Surrogate-model predictions

{"formula": "SiC", "case": "La_C bound to a nearest-neighbour C vacancy carrying total charge +3, 3C", "xc": "ML-r2SCAN", "migration barrier [eV]": 6.09}
{"formula": "polar orthorhombic HfO2", "case": "-2 state of Si_i", "xc": "estimated r2SCAN", "activation energy for migration [eV]": 1.08}
{"formula": "diamond cubic Si", "sg": "Fd-3m", "case": "nearest-neighbour configuration of the Li_i defect and one Cl atom in an interstitial position", "xc": "surrogate HSE06", "fixed-charge binding energy (q = +2) [eV]": -0.04}
{"formula": "zinc-blende GaAs", "case": "Ag on the Ga sublattice next to Ag occupying one Ga site", "xc": "ML-estimated HSE06", "binding energy associated with Ag_Ga(0) + Ag_Ga(0) → Ag_Ga–Ag_Ga(0) [eV]": 0.3}
{"formula": "alpha-Al2O3", "sg": "R-3c", "case": "P_Al-W_Al complex", "xc": "ML-estimated HSE06", "remark": "shallow levels aren't counted", "transition level above valence band (+1/0) [eV]": 5.13}